Estimates from a network trained on simulations for possibly hypothetical materials (not calculations)

ML-HSE06 run on Ag2MgCaRb2Te4 in Pnma, No. 62 finished: estimated energy band gap = 2.19 eV
ML-HSE06 run on Cs2Mg2S3 in C2/m finished: estimated energy band gap = 3.49 eV